CaZn6Bi2B3Rh6 in #12 by ML-r²SCAN, quasi-harmonic to first order -> mean linear thermal expansion coefficient at 300 K from r2SCAN 11 ×10⁻⁶ K⁻¹
trigonal kalsilite (KAlSiO4) by ML-DFT (r2SCAN) -> direction-averaged coefficient of linear thermal expansion (CLTE) at 300 K 7 ×10⁻⁶ K⁻¹
Sc5Se7 in #2 by ML-r²SCAN+rVV10, quasi-harmonic to first order -> mean linear thermal expansion coefficient at 300 K from r2SCAN 12 ×10⁻⁶ K⁻¹
Zn3InGaTe6 in #2 by ML-r²SCAN+rVV10, quasi-harmonic to first order -> mean linear thermal expansion coefficient at 300 K from r2SCAN 9 ×10⁻⁶ K⁻¹
ZrFeAg in #189 by ML-r²SCAN, quasi-harmonic to first order -> mean linear thermal expansion coefficient at 300 K from r2SCAN 12 ×10⁻⁶ K⁻¹
Ta4Sb2Te2O11 in #2 by ML-r²SCAN, quasi-harmonic to first order -> mean linear thermal expansion coefficient at 300 K from r2SCAN 6 ×10⁻⁶ K⁻¹
Ca9MgZn2S4O8 in #2 by ML-DFT (r2SCAN) -> direction-averaged coefficient of linear thermal expansion (CLTE) at 300 K 13 ×10⁻⁶ K⁻¹
SrAl3B in #215 by ML-r²SCAN, quasi-harmonic to first order -> mean linear thermal expansion coefficient at 300 K from r2SCAN 12 ×10⁻⁶ K⁻¹
Zr3N in #167 by ML-r²SCAN, quasi-harmonic to first order -> mean linear thermal expansion coefficient at 300 K from r2SCAN 6 ×10⁻⁶ K⁻¹
Al3GaMo16N20 in P21212 by ML-DFT (r2SCAN) -> direction-averaged coefficient of linear thermal expansion (CLTE) at 300 K 5 ×10⁻⁶ K⁻¹
Ta2Nb3Ru in #65 by ML-r²SCAN, quasi-harmonic to first order -> mean linear thermal expansion coefficient at 300 K from r2SCAN 6 ×10⁻⁶ K⁻¹
TbPrFeBO6 in #167 by ML-r²SCAN, quasi-harmonic to first order -> mean linear thermal expansion coefficient at 300 K from r2SCAN 8 ×10⁻⁶ K⁻¹